Surrogate-model predictions

estimated r2SCAN+rVV10 run on TaB₂(0001) on a Pt₃Si(101̄) substrate finished: work of separation W_sep = 4.91 J/m²
estimated r2SCAN+rVV10 run on Ir₂Si(100) on a rhombohedral BaTiO₃(112̄0) substrate (remark: this method failed a lab check: work of separation) finished: work of separation W_sep = 1.37 J/m²
estimated r2SCAN+rVV10 run on WP₂(010) on a BaBr₂(100) substrate (remark: this method failed a lab check: work of separation) finished: work of separation W_sep = 0.59 J/m²
estimated r2SCAN+rVV10 run on film of TiAl(101) on N-terminated Ta₂N(112̄1) (remark: this method has passed no lab check, and failed one on pairs that react) finished: work of separation W_sep = 3.38 J/m²
estimated r2SCAN+rVV10 run on YPO₄(110) on a Ca₂Ge(100) substrate finished: work of separation W_sep = 0.68 J/m²
estimated r2SCAN+rVV10 run on Pnma NiSi(111) on Pm-3m HoTl(100) finished: work of separation W_sep = 3.55 J/m²
estimated r2SCAN+rVV10 run on KN₃(100) on a CaO₂H₂(0001) substrate finished: work of separation W_sep = 0.35 J/m²
estimated r2SCAN+rVV10 run on Im-3m Mo(100) on Fd-3m MgCu2(100) finished: work of separation W_sep = 3.64 J/m²
estimated r2SCAN+rVV10 run on cubic LaAlO₃(100) on a MoO₃(100) substrate finished: work of separation W_sep = 1.12 J/m²
estimated r2SCAN+rVV10 run on Sn(110) on an Al(111) substrate finished: work of separation W_sep = 1.32 J/m²
estimated r2SCAN+rVV10 run on Nb₆C₅(021) on a BaSiO₃(001) substrate (remark: this method failed a lab check: work of separation) finished: work of separation W_sep = 1.56 J/m²
estimated r2SCAN+rVV10 run on Nb₂GaC(0001) on a CeO₂(110) substrate (remark: this method failed a lab check: work of separation) finished: work of separation W_sep = 2.94 J/m²